All values below are estimates from a machine-learned model of what the named method would give, not calculations or measurements. Some random noise has been added.

Here the binding energy (energy released when two neutral defects form a neutral pair) for the F interstitial and one La atom in place of a host Si atom in adjacent positions in the Si (Fd-3m) lattice is given by estimated HSE06 as 2.1 eV.
Here the binding energy (neutral pair relative to its separate neutral parts, positive if bound) for silicon containing interstitial Al and a single Pt interstitial as nearest neighbours is given by estimated HSE06 as 1.1 eV.
The estimated r2SCAN result for the dopant segregation energy (positive if the dopant prefers the semiconductor interior to every interface site) of Ag at an interstitial site at the interface that Ge(110) forms with Zr5Si3 (Mn5Si3 type) (remark: an idealized interface) is about -2.1 eV.
Estimated r2SCAN segregation energy per dopant atom for Mg substituting for Si at an interface site in the Hf3Si2 (U3Si2 type)/Si(111) stack (remark: an idealized interface): -2.84 eV.
Based on estimated HSE06, the association energy (energy released on pairing, with all species neutral) for Ca substituting for Si in the first coordination shell of the C interstitial in α-quartz SiO2 is estimated at about 4.7 eV.
As for the NiB/Si(110) heterointerface hosting one B atom in an interstitial position (remark: an idealized interface), the interface segregation energy with estimated r2SCAN comes out at about -3.42 eV.
The pair binding energy (energy of the isolated neutral defects minus that of the neutral pair) for Re substituting for Si and interstitial Cl on neighbouring sites in silicon, according to estimated HSE06, is 1.5 eV.
If you need the incremental interstitial binding energy for one Ta atom in an interstitial position added to a vacant site bordered by three Ga in substitutional positions in germanium (remark: all defects neutral), estimated HSE06 gives 3.1 eV.
Estimated HSE06 | a single Sb atom replacing Al and the Al vacancy in adjacent positions in the Al2O3 (R-3c) lattice | pair dissociation energy (energy needed to split the neutral pair into isolated neutral defects) | 7.7 eV
With estimated HSE06, the neutral-pair binding energy for an extra Li atom between lattice sites and substitutional Fe side by side in germanium is 0.75 eV.
With exchange and correlation described by estimated r2SCAN, the dopant segregation energy (best interface site relative to the semiconductor interior, negative if the interface is preferred) for interstitial Na at the plane of contact between Pd3Sn and SiGe(001) (remark: an idealized interface) is -0.86 eV.
